Estimates, from a fitted model

For each compound: ML-estimated band gap [eV]; ML-estimated shear modulus [GPa]; ML-estimated bulk modulus B [GPa]
Cs2AgBi0.33Sb0.67Br6, 2.1 8.9 22.8
BaIn1.96Sc0.04P4O14, 4.3 39.3 60
Gd0.54Sm0.46ScO3, 5.6 89 171
BiIn(SbO4)2, 3.1 70 137
Sr2GeSe2Te2, 1.3 15.9 32.2
CsSnCl0.6Br2.4, 2.0 8.7 17.6
Cs2Si2Zn3S8, 4.2 14.7 24.9
SrAg2SnSe4, 1.2 14.3 36.7